Q: What does ML-r²SCAN+rVV10 with HSE06 band edges give for S_Pa in monoclinic Na3Sr2PaS6 (space group C2/m, monoclinic) (at the defect's most favorable μ limit) (remark: further charges may be stable)?
A: The formation energy ΔE_f with the Fermi level at the center of the bandgap is 2.61 eV.

Q: What does ML-r²SCAN+rVV10 with HSE06 band edges give for monolayer HfSe2 on Ru(10-11) (remark: this method failed a lab check)?
A: The n-type barrier height is 0.29 eV.

Q: What does ML-HSE06 give for monoclinic Be2PdBr6 (space group C2/m, monoclinic)?
A: The ion-clamped dielectric constant is 3.47.

Q: What does ML-r²SCAN+rVV10 with HSE06 band edges give for 1L-ZrS3 contacted by IrO2(110) (remark: this method failed a lab check)?
A: The n-type barrier height is 0.75 eV.

Q: What does ML-r²SCAN give for the Ir–Ag antisite pair in hexagonal AgIr3B2 (space group P6/mmm, hexagonal) (charge: 0)?
A: The formation energy of a pair of neighbouring anti-site defects is 2.01 eV.

Q: What does ML-r²SCAN+rVV10 give for monoclinic TiV2Ru4 (space group C2/m, monoclinic)?
A: The modulus of rigidity is 118 GPa.

Q: What does ML-HSE06 give for tetragonal ordered In0.5Al0.5F2 (space group I4/mcm, tetragonal)?
A: The predicted E_gap is 3.78 eV.

Q: What does ML-HSE06+SOC give for the junction between AlP and Al0.25Ga0.75As0.625Sb0.375 grown on Al0.875Ga0.125As(001) (remark: this method failed a lab check)?
A: The E_c(Al0.25Ga0.75As0.625Sb0.375) - E_c(AlP) is 0.64 eV.

Q: What does ML-r²SCAN+rVV10 give for MgPSe3(0001) grown on HgCdTe2(100) [zincblende (110)], fit 2 (remark: this method failed a lab check)?
A: The work of separation per unit area is 0.18 J/m².

Q: What does ML-r²SCAN give for Zn in dilute solid solution in cubic Mn (manganese metal) (space group P4132, cubic)?
A: The ΔH_sol (elemental solute reference) is -0.16 eV.

Task: estimate the ML-r²SCAN+rVV10 result for cubic RbUS3 (space group Pm-3m, cubic).
Answer: E_f -1.64 eV per atom

Task: estimate the ML-HSE06+SOC result for the junction between AlP and Al0.375Ga0.625As0.625Sb0.375 grown on Ge(001) (remark: this method failed a lab check).
Answer: E_c(Al0.375Ga0.625As0.625Sb0.375) - E_c(AlP) 0.74 eV

Q: What does ML-r²SCAN+rVV10 give for rhombohedral NaBa3SbO6 (space group R-3c, rhombohedral)?
A: The E_f is -2.59 eV per atom.

Q: What does ML-r²SCAN give for Pd2ThO6 (space group P-3m1)?
A: The predicted E_gap is 1.60 eV.

Q: What does ML-r²SCAN give for CePtIn (space group Pnma)?
A: The unscreened plasma frequency is 2.27 eV.

Q: What does ML-r²SCAN give for Zn2NaTlF6 (space group P63/mmc)?
A: The modulus of rigidity is 27.0 GPa.